Surrogate-model predictions

When B occupying one Mg site as a nearest neighbour of As on the Mg sublattice in rock-salt MgO is calculated with ML-predicted HSE06 (remark: shallow levels aren't counted), the transition level above valence band (+4/+3) is 1.79 eV. When C on O's site next to Re on Hf's site in monoclinic HfO2 is calculated with estimated HSE06 (remark: shallow levels aren't counted), the transition level above valence band (+8/+6) is 1.4 eV. When the In_Zr-La_Zr complex in baddeleyite (ZrO2) is calculated with ML-HSE06 (remark: shallow levels aren't counted), the location of ε(+1/0) above the valence band edge is 0.41 eV. We ran ML-HSE06 on the P_C-K_i pair in diamond (C) and found that its neutral-state association energy is 1.08 eV. We ran ML-predicted HSE06 on a complex of Ni at an In site and a Ta_In substitution in zinc-blende InP and found that its defect-pair binding energy for Ni_In(-1) + Ta_In(+1) → Ni_In–Ta_In(0) is 0.33 eV. When Be replacing a Ga atom paired with Te in place of one N atom in wurtzite GaN (P63mc) is calculated with ML-HSE06, the binding energy in the neutral charge state is 4.34 eV. We ran ML-HSE06 on the Mg_Si-Na_i pair in α-quartz SiO2 (remark: shallow levels aren't counted) and found that its +1/0 level relative to the VBM is 1.46 eV. When Ge at a site normally held by Si adjacent to Be at a site normally held by Si in zinc-blende SiC is calculated with ML-predicted HSE06, the binding energy (positive if they attract) (between neutral defects) is -0.04 eV. We ran surrogate HSE06 on the nearest-neighbour pair of a single Re atom replacing Mo and one Cu atom in place of a host Mo atom in molybdenite (MoS2) (P63/mmc) and found that its binding energy (positive if they attract) (Fermi level at mid-gap) is 0.95 eV. When a single Ta atom replacing Ga as a nearest neighbour of Mo substituting for Ga in β-Ga2O3 is calculated with ML-estimated HSE06 (remark: shallow levels aren't counted), the energy of the +4/+3 transition above the valence band top is 1.36 eV. We ran ML-predicted HSE06 on a complex of a Ga_In substitution and a Ni interstitial in bixbyite In2O3 (Ia-3) and found that its binding energy, neutral complex from neutral partners is 0.36 eV. When the La_Y-La_Y complex in cubic Y2O3 (Ia-3) is calculated with ML-estimated HSE06 (remark: shallow levels aren't counted), the +1/0 level, VBM-referenced is 0.39 eV.